{"formula": "C₁₈H₁₅Cl₂NO₃", "sg": "P1̄, No. 2", "xc": "ML-HSE06", "predicted band gap [eV]": 3.48}
{"formula": "Sc14Zn4Bi4B6W", "sg": "R-3m", "xc": "ML-r²SCAN", "plasma frequency [eV]": 2.16}
{"formula": "TaNi₂/SiGe(100)", "xc": "ML-r²SCAN", "interface energy [J/m²]": 0.41}
{"formula": "Ba2Sr4Ge2PdO12", "sg": "P-1", "case": "Cl on O's site", "xc": "ML-r²SCAN with HSE06 band edges", "remark": "further charges may be stable", "transition level above valence band (+1/0) [eV]": 1.90}
{"formula": "Sc3ReO", "sg": "Cmcm", "case": "(010) surface", "xc": "ML-r²SCAN", "surface energy [J/m²]": 1.18}
{"formula": "Ba₃Al₇AgSn₆Mo₃", "sg": "P3̄, No. 147", "xc": "ML-r²SCAN", "plasma frequency [eV]": 2.42}
{"formula": "Tl₂HfSe₃", "sg": "P2₁/m, No. 11", "case": "vanadium on the hafnium site, at the defect's most favorable μ limit", "xc": "ML-r²SCAN+rVV10 with HSE06 band edges", "remark": "further charges may be stable", "formation energy with Fermi level in mid gap [eV]": -0.02}
{"formula": "Ta", "sg": "P6₃/mmc, No. 194", "case": "(0001) surface", "xc": "an ML model of the study of adsorption in HSE06 (starting from r²SCAN's structures)", "adsorption energy of OH by HSE06 [eV]": -2.10}
{"formula": "Ba₄Zr₂Al₃Pd₆Au₃", "sg": "Fmmm, No. 69", "xc": "ML-r²SCAN", "bulk modulus [GPa]": 64}
{"formula": "YErGe₂P₂W₂", "sg": "Cm, No. 8", "case": "neutral phosphorus vacancy defect, under phosphorus-rich conditions", "xc": "ML-r²SCAN", "formation energy [eV]": 3.23}
{"formula": "Ni₂CeO₄", "sg": "Pbam, No. 55", "xc": "an ML model of a calculation of effective masses (r²SCAN on HSE06's structure, without spin-orbit coupling)", "mean hole mass [mₑ]": 2.81}
{"formula": "amorphous Ge₂₄Si₂₀Se₅₆ (at.%)", "xc": "an ML model of a learned potential", "density [g/cm³]": 3.81}
{"formula": "Li₂Ho₂Zr₂B₂O₁₁", "sg": "P1̄, No. 2", "xc": "ML-r²SCAN and HSE06", "static dielectric constant": 13.3}
{"formula": "CdAg₄As₂", "sg": "R3̄m, No. 166", "xc": "ML-r²SCAN", "shear modulus [GPa]": 13.4}
{"formula": "LuNb6GaO18", "sg": "C2/c", "case": "(111) surface, from the bulk band edges", "xc": "ML-HSE06", "ionization energy [eV]": 8.59}
{"formula": "BaMgOF4", "sg": "C2/m", "xc": "ML-r²SCAN+U", "remark": "without LO-TO splitting", "highest zone-center phonon [cm⁻¹]": 1221}